Estimates for ideal, clean interfaces

Within estimated r²SCAN+rVV10, an orthorhombic TiB (001)/cubic HoTl (100) junction is found to have a work of separation W_sep of 3.48 J/m^2. Within estimated r²SCAN+rVV10, Pm-3m Fe4N(110) on Fm-3m NaI(110) (remark: this method failed a lab check: work of separation) is found to have a work of separation W_sep of 0.65 J/m^2. Within estimated r²SCAN+rVV10, Cmcm CaPtO3(001) on Ibam SiS2(110) is found to have a work of separation W_sep of 0.37 J/m^2. a tetragonal TiAl (001)/hexagonal Mg (0001) junction was studied in estimated r²SCAN+rVV10, where its work of separation W_sep equals 2.7 J/m^2.